# Estimates from a network trained on simulations for known or invented materials (not simulated directly)

At the ML-r²SCAN level, Hf2Sn3Mo2Rh9 in P3m1, no. 156 shows a √⟨v_F²⟩ of 2.89 ×10⁵ m/s.